Estimates, from a fitted model

Columns: ML-estimated energy gap [eV]; ML-estimated polycrystalline bulk modulus [GPa]; ML-estimated formation enthalpy [eV per atom]
C$_3$HN$_{0.95}$O$_{0.05}$ is 1.94 16 0.22
KIn$_{0.9}$Ga$_{0.1}$S$_2$ is 3.07 27 -1.1
NbCuO2.94S0.06 is 1.67 74 -2.2
Fe$_2$Si$_{0.3}$Ge$_{0.7}$O$_4$ is 2.70 150 -1.9
Sm$_{0.392}$Gd$_{0.588}$Pr$_{0.01}$Tb$_{0.01}$AlO$_3$ is 6.76 190 -3.7
ZrSeO is 2.30 120 -2.7
P6$_3$/mmc SrS$_{0.94}$Te$_{0.06}$ is 4.10 54 -2.4
PAgZn$_3$S$_6$ is 2.86 58 -0.66
Lu$_{0.3}$Pr$_{0.7}$VO$_4$ is 3.36 120 -3.1
TbN$_5$Si$_3$ is 4.43 170 -1.5
P4$_2$/mnm FeGa$_{1.4}$Al$_{1.6}$ is 0.31 100 -0.27
Eu$_8$Sn$_3$Hg$_3$O$_{18}$ is 2.25 120 -2.6
Cs2SeI6 is 1.30 12 -0.77
Hg$_{0.69}$Fe$_{0.31}$O is 1.81 67 -0.9
P4$_2$/mbc Pb(SbO$_2$)$_2$ is 2.88 30 -1.4
Nd0.8La0.2TeCl is 1.61 60 -2.1